Estimates for ideal, clean interfaces

Si$_{3}$Ge (110) [diamond structure (100)] on KF (100) by ML-estimated r²SCAN+rVV10 → work per unit area to separate the interface into two free surfaces 0.43 J m⁻²
Co$_{2}$MnGe (110) on ZrGe$_{2}$ (010) by ML-estimated r²SCAN+rVV10 → work per unit area to separate the interface into two free surfaces 3.36 J m⁻²
NbRh$_{3}$ (100) on GaSe (0001) [P6$_{3}$/mmc] by ML-estimated r²SCAN+rVV10 (remark: this method failed a lab check: work of separation) → work per unit area to separate the interface into two free surfaces 1.33 J m⁻²
FeAl$_{3}$Si$_{2}$ (100) on LuNiSb (100) by ML-estimated r²SCAN+rVV10 (remark: this method failed a lab check: work of separation) → work per unit area to separate the interface into two free surfaces 2.15 J m⁻²
Pnma SrNbO3(100) on I4/mmm Gd2BiO2(001) by ML-estimated r²SCAN+rVV10 → work per unit area to separate the interface into two free surfaces 1.91 J m⁻²
CoGe$_{2}$ (201) on ThTe (110) by ML-estimated r²SCAN+rVV10 → work per unit area to separate the interface into two free surfaces 2.02 J m⁻²
ThTe (110) on FePt (001) by ML-estimated r²SCAN+rVV10 → work per unit area to separate the interface into two free surfaces 3.36 J m⁻²
C2/c LaNbO4(22-1) on P-3m1 CaMg2Sb2(0001) by ML-estimated r²SCAN+rVV10 → work per unit area to separate the interface into two free surfaces 1.04 J m⁻²
ScRh$_{3}$ (111) on SrPd$_{2}$ (111) by ML-estimated r²SCAN+rVV10 → work per unit area to separate the interface into two free surfaces 2.82 J m⁻²
NiB (111) on Sb$_{2}$Te$_{2}$Se (0001) by ML-estimated r²SCAN+rVV10 (remark: this method failed a lab check: work of separation) → work per unit area to separate the interface into two free surfaces 0.55 J m⁻²
YGe (001) on TiSi$_{2}$ (111) [Fddd] by ML-estimated r²SCAN+rVV10 → work per unit area to separate the interface into two free surfaces 2.05 J m⁻²
LaPb$_{3}$ (110) on zinc-blende BN (110) by ML-estimated r²SCAN+rVV10 (remark: this method failed a lab check: work of separation) → work per unit area to separate the interface into two free surfaces 1.02 J m⁻²
RbGeI$_{3}$ (100) on InS (100) by ML-estimated r²SCAN+rVV10 → work per unit area to separate the interface into two free surfaces 0.2 J m⁻²
CaTi$_{2}$O$_{4}$ (001) on HfW$_{2}$ (111) by ML-estimated r²SCAN+rVV10 → work per unit area to separate the interface into two free surfaces 2.95 J m⁻²
BaMoO$_{4}$ (101) on SrNb$_{2}$O$_{6}$ (101) by ML-estimated r²SCAN+rVV10 → work per unit area to separate the interface into two free surfaces 0.9 J m⁻²
CoB (110) on NbO (100) by ML-estimated r²SCAN+rVV10 → work per unit area to separate the interface into two free surfaces 4.59 J m⁻²
P4/mmm CuAu(101) on I4/m Zr5Te4(110) by ML-estimated r²SCAN+rVV10 → work per unit area to separate the interface into two free surfaces 1.49 J m⁻²
Ti (0001) on SrBiO$_{3}$ (011) by ML-estimated r²SCAN+rVV10 (remark: this method failed a lab check: work of separation) → work per unit area to separate the interface into two free surfaces 5.7 J m⁻²
ScSi (010) on Nb$_{3}$Au (111) by ML-estimated r²SCAN+rVV10 → work per unit area to separate the interface into two free surfaces 2.96 J m⁻²
TiTc (110) on Sr$_{2}$SnS$_{4}$ (010) by ML-estimated r²SCAN+rVV10 (remark: this method failed a lab check: work of separation) → work per unit area to separate the interface into two free surfaces 1.61 J m⁻²
Pd (100) on TaGe$_{2}$ (10$\bar{1}$0) by ML-estimated r²SCAN+rVV10 → work per unit area to separate the interface into two free surfaces 4.13 J m⁻²
monoclinic HfO$_{2}$ (10$\bar{1}$) on tetragonal GeO$_{2}$ (101) by ML-estimated r²SCAN+rVV10 → work per unit area to separate the interface into two free surfaces 1.8 J m⁻²
Ho (0001) on TaN (10$\bar{1}$0) [P$\bar{6}$m2] by ML-estimated r²SCAN+rVV10 → work per unit area to separate the interface into two free surfaces 3.36 J m⁻²
tetragonal MoO$_{2}$ (101) on InF$_{3}$ (0001) by ML-estimated r²SCAN+rVV10 (remark: this method failed a lab check: work of separation) → work per unit area to separate the interface into two free surfaces 1.55 J m⁻²
Pt (100) on TlCl (110) by ML-estimated r²SCAN+rVV10 (remark: this method failed a lab check: work of separation) → work per unit area to separate the interface into two free surfaces 1.19 J m⁻²
Fm-3m Pd(111) on R-3 La4Ti3O12(0001) by ML-estimated r²SCAN+rVV10 (remark: this method failed a lab check: work of separation) → work per unit area to separate the interface into two free surfaces 1.32 J m⁻²
Hf (0001) on PtIn$_{2}$ (110) by ML-estimated r²SCAN+rVV10 → work per unit area to separate the interface into two free surfaces 3.21 J m⁻²
YAg (110) on LiZn (110) by ML-estimated r²SCAN+rVV10 → work per unit area to separate the interface into two free surfaces 1.9 J m⁻²
I4/mcm Hf2Si(001) on I-42d MgGeP2(110) by ML-estimated r²SCAN+rVV10 (remark: this method failed a lab check: work of separation) → work per unit area to separate the interface into two free surfaces 3.31 J m⁻²
Ru (0001) on CaAg (010) by ML-estimated r²SCAN+rVV10 → work per unit area to separate the interface into two free surfaces 2.53 J m⁻²
Pbcn W2C(101) on P-3m1 Ta2C(01-11) by ML-estimated r²SCAN+rVV10 → work per unit area to separate the interface into two free surfaces 4.5 J m⁻²
Im-3m Ir3Ge7(100) on P6/mmm YSi2(10-10) by ML-estimated r²SCAN+rVV10 → work per unit area to separate the interface into two free surfaces 1.89 J m⁻²